{"compound": "C2/m TaAs2(100) on R-3m KLuS2(0001)", "method": "ML-r2SCAN+rVV10", "remark": "this method failed a lab check", "work of separation [J/m²]": 0.4}
{"compound": "Co(0001) on Li3PO4(010) (lithiophosphate structure)", "method": "ML-r2SCAN+rVV10 with HSE06 band edges", "electron barrier [eV]": 4.3}